formula & space group & method & permittivity at 633 nm (ε2) \\
\hline
orthorhombic BaZn₃ & Pnma & ML-DFT-r2SCAN & 16.1 \\
orthorhombic Y₉Ge₁₆Ir₄Au₄ & Cmmm & ML-DFT-r2SCAN & 17.2 \\
Ta2MnRh & P4/mmm & ML-DFT-r2SCAN & 24.0 \\
monoclinic Ca₂HgScS₄ & P2/m & ML-DFT-r2SCAN & 1.0 \\